# ML estimates for real and hypothetical materials (not simulated directly)

- Au2In5K (#71): ML-r²SCAN elastic constant (C33) 69 GPa
- Gd2O5PdSr (#127): ML-r²SCAN Curie Weiss temperature -10 K
- BiIO2Sr (#63): ML-HSE06 refractive index 2.1
- Sn2Fe6Pt (C2/m): ML-r²SCAN states at Fermi level 0.55 per eV per atom